# Machine-learning estimates for possibly hypothetical materials

Calculations on Ca2SiO4 (dicalcium silicate) (space group Cmc21) with ML-r2SCAN meta-GGA (remark: without LO-TO splitting) yield an ω_max(Γ) of 851 1/cm.

Calculations on Ag3Sb4F24 (space group I-43d) with ML-r2SCAN meta-GGA (remark: without LO-TO splitting) yield an ω_max(Γ) of 665 1/cm.

With ML-r²SCAN+rVV10, we obtain for La3PS6 (space group Cmc21) (remark: without LO-TO splitting) an ω_max(Γ) of 461 1/cm.

With ML-r²SCAN+U, we obtain for V6Rh5CoO24 (space group P1) (remark: without LO-TO splitting) an ω_max(Γ) of 938 1/cm.